Estimates, from a fitted model

Columns: ML-estimated total thermal conductivity [W m⁻¹ K⁻¹]; ML-estimated energy of formation [eV per atom]; ML-estimated Debye temperature θ_D [kelvins]
Cl12Mn5Y3 (Ia-3d): 1.16 -1.9 240
CeFeTe3: 1.08 -0.9 190
GeMg4Te6 (Cc): 1.28 -0.76 190
H4Mo2O8PSc: 3.27 -2.0 430
AsMg: 2.34 -0.59 320
Cl4NaY: 1.39 -2.4 210
EuO8Yb2Zr2: 2.73 -3.8 450
NiS3: 6.8 -0.33 360
CuTe2Zn (P4/nmm): 15.7 -0.32 190
Lu0.15SnCl0.85F4: 1.47 -2.4 220
Cu3MoS4 (P-43m): 5.3 -0.56 280
AgCaOSe: 1.86 -1.6 240
BaBe2Bi2: 3.86 -0.32 210
ordered K1.5Rb0.5S: 2.22 -1.3 220
S3Sn: 2.78 -0.49 240
As2O9Se2: 4.21 -1.2 350
CrSb3: 5.4 -0.06 250
AsPtTm: 5.8 -1.3 250
K0.05Na0.95Cl: 4.40 -2.1 310
Ca3O7Zr2: 3.08 -3.6 590
MgO2: 14.5 -2.1 820
Ca2Ga4O10Os: 2.20 -2.3 390
K9Te5Tl (R-3c): 0.85 -1.1 150
F15Hf2PSn: 0.90 -3.3 220
TmCd2Bi2: 7.1 -0.35 150
PdRhSb: 15.3 -0.51 250
Mo0.97Nb0.03Se2 (P63/mmc): 26.2 -0.8 250
Ga2GeHgS6: 1.04 -0.68 250
Cd3SSn: 7.7 -0.19 140
AlAsS4: 2.80 -0.58 240
Sb2CSe3NF11: 0.64 -1.6 170
C2Er2O7: 2.35 -2.8 440